Calculated results with some random noise added

approximate HSE gives a Zr-on-Hf substitution paired with a Ti-on-Hf substitution in HfO2 (Pca21) a transition level ε(+2/+1) measured from the VBM of 0.99 eV.